Surrogate-model predictions

formula	space group	system	functional	remark	result
baddeleyite-type hafnia	-	V$_\text{Hf}$-As$_\text{Hf}$ pair	ML-estimated HSE	shallow levels aren't counted	transition level (3-/0) above E$_v$ 1.8 eV
SiC	F-43m	Li migration by the vacancy mechanism, 3C, on Si's site, paired with a vacancy of Si, charge +1	ML-estimated r²SCAN	-	migration barrier 4.62 eV
corundum (aluminum oxide)	-	H$_\text{i}$-Cu$_\text{Al}$ pair	ML-predicted HSE	shallow levels aren't counted	donor level (0/1+) above E$_v$ 1.08 eV
monoclinic gallium(III) oxide	-	N$_\text{i}$-Li$_\text{Ga}$ pair	ML-estimated HSE	shallow levels aren't counted	double acceptor level (2-/1-) above E$_v$ 3.69 eV
c-silicon	-	Zn$_\text{Si}$-Au$_\text{Si}$ pair	ML-HSE	-	binding energy of the complex (energy released on pairing) for neutral pair from neutral constituents 1.68 eV
m-zirconium dioxide	-	Ga$_\text{Zr}$-C$_\text{Zr}$ pair	surrogate HSE	-	binding energy of the complex (energy released on pairing) for C$_\text{Zr}^{2-}$ + Ga$_\text{Zr}^{1-}$ → (C$_\text{Zr}$–Ga$_\text{Zr}$)$^{3-}$ 0.25 eV
wurtzite aluminum nitride	-	Cl$_\text{N}$-As$_\text{N}$ pair	ML-estimated HSE	shallow levels aren't counted	transition level (3+/4+) above E$_v$ 0 eV
SnO$_2$ (tin dioxide)	P4$_2$/mnm, tetragonal	diffusion of tin-site iron via tin vacancies, rutile, neutral charge state	estimated r²SCAN	-	migration barrier 3.5 eV
MgO (magnesium oxide)	Fm-3m, cubic	diffusion of magnesium-site boron via magnesium vacancies, rock-salt, 1- charge state	surrogate r²SCAN	-	migration barrier 2.25 eV
zinc-blende SiGe	F-43m	B on Si's site next to S on Si's site, an ordered alloy	ML-HSE	-	binding energy of the complex (energy released on pairing) for E$_F$ at the CBM 0.12 eV
ordered Hf$_{0.5}$Zr$_{0.5}$O$_2$	Pc, monoclinic	K$_\text{i}$-La$_\text{Hf}$ pair, alloy in an ordered configuration	ML-HSE	shallow levels aren't counted	double donor level (1+/2+) above E$_v$ 0.51 eV
beta-silicon nitride	-	Zr$_\text{Si}$-Sn$_\text{Si}$ pair	ML-HSE	-	binding energy of the complex (energy released on pairing) for neutral pair from neutral constituents -0.09 eV
wurtzite ZnO	P63mc	Ga on Zn's site next to Mg on Zn's site	ML-HSE	-	binding energy of the complex (energy released on pairing) for Ga$_\text{Zn}^{1+}$ + Mg$_\text{Zn}^{0}$ → (Ga$_\text{Zn}$–Mg$_\text{Zn}$)$^{1+}$ -0.02 eV
wurtzite gallium nitride	P6$_3$mc, hexagonal	Ni$_\text{i}$-As$_\text{N}$ pair	estimated HSE	-	binding energy of the complex (energy released on pairing) for As$_\text{N}^{0}$ + Ni$_\text{i}^{2+}$ → (As$_\text{N}$–Ni$_\text{i}$)$^{2+}$ 0.38 eV
alpha-quartz silica	-	H$_\text{i}$-V$_\text{Si}$ pair	ML-HSE	-	binding energy of the complex (energy released on pairing) for V$_\text{Si}^{2-}$ + H$_\text{i}^{1-}$ → (V$_\text{Si}$–H$_\text{i}$)$^{3-}$ 4.68 eV
MoS$_2$ (molybdenum disulphide)	P6$_3$/mmc, hexagonal	scandium interstitial migration, bulk 2H, 3+ charge state	estimated r²SCAN	-	migration barrier 1.31 eV